# A fitted model's guesses for real and hypothetical materials (not calculations)

Q: What does ML-DFT (r2SCAN) give for La(HTiO2)3 (R3m, no. 160)?
A: The electron Frohlich coupling is 4.3.

Q: What does ML-DFT (r2SCAN) give for Be2TeS (I-42d, no. 122)?
A: The electron Frohlich coupling is 0.346.

Q: What does ML-DFT (r2SCAN) give for LaBiO2S (P21/m, no. 11)?
A: The electron Frohlich coupling is 2.53.

Q: What does ML-r2SCAN+rVV10 and r2SCAN give for ArSe2 (P21, no. 4)?
A: The electron Frohlich coupling is 0.84.

Q: What does ML-DFT (r2SCAN) give for Ga9Sn2O16(BO3) (Cm, no. 8)?
A: The electron Frohlich coupling is 1.57.

Q: What does ML-DFT (r2SCAN) give for RbTa(PO4)2 (C2/m, no. 12)?
A: The electron Frohlich coupling is 5.9.

Task: estimate the ML-r2SCAN+U result for YAg3Co4O12 (Im-3, no. 204).
Answer: electron Frohlich coupling 0.65

Q: What does ML-r2SCAN+rVV10 and r2SCAN give for MgGaAlTe2S2 (P1, no. 1)?
A: The electron Frohlich coupling is 0.71.

Task: estimate the ML-r2SCAN+rVV10 and r2SCAN result for KRbMgCdSi2O7 (P-1, no. 2).
Answer: electron Frohlich coupling 3.13

Task: estimate the ML-r2SCAN+rVV10 and r2SCAN result for Ba2ZnHfS5 (Cmc21, no. 36).
Answer: electron Frohlich coupling 2.08

Q: What does ML-r2SCAN+rVV10 and r2SCAN give for ZnN2H4Te (P1, no. 1)?
A: The electron Frohlich coupling is 1.00.

Q: What does ML-DFT (r2SCAN) give for LaFeMoS6 (P312, no. 149)?
A: The electron Frohlich coupling is 1.29.

Q: What does ML-r2SCAN+rVV10 and r2SCAN give for Cs2LiYCl6 (cesium lithium yttrium chloride) (Fm-3m, no. 225)?
A: The electron Frohlich coupling is 7.2.

Task: estimate the ML-DFT (r2SCAN) result for LaGd3O4Cl4 (Amm2, no. 38).
Answer: electron Frohlich coupling 8.2

Task: estimate the ML-r2SCAN+rVV10 and r2SCAN result for Ca6Mg3Sb2N4 (C2).
Answer: electron Frohlich coupling 1.02

Q: What does ML-r2SCAN+rVV10 and r2SCAN give for InGaS5 (C2/m, no. 12)?
A: The electron Frohlich coupling is 1.44.

Q: What does ML-DFT (r2SCAN) give for Mg2ZnCdSe4 (I-42d)?
A: The electron Frohlich coupling is 0.60.

Q: What does ML-DFT (r2SCAN) give for RbLiN2H4S2O6 (P-1, no. 2)?
A: The electron Frohlich coupling is 3.68.

Q: What does ML-r2SCAN+rVV10 and r2SCAN give for Rb2HgPdCl6 (I4/mmm, no. 139)?
A: The electron Frohlich coupling is 3.22.

Task: estimate the ML-DFT (r2SCAN) result for Sc5In6B4Sb5O35 (Imma).
Answer: electron Frohlich coupling 1.71

Q: What does ML-DFT (r2SCAN) give for CaLa4Al4SnO15 (Cmmm)?
A: The electron Frohlich coupling is 2.74.

Task: estimate the ML-DFT (r2SCAN) result for NaSi (sodium silicide) (P21/c, no. 14).
Answer: electron Frohlich coupling 1.06

Task: estimate the ML-DFT (r2SCAN) result for Ba2V2Te2S11 (P21/m, no. 11).
Answer: electron Frohlich coupling 3.7

Task: estimate the ML-r2SCAN+rVV10 and r2SCAN result for Ga2GeTe (I-42d, no. 122).
Answer: electron Frohlich coupling 0.056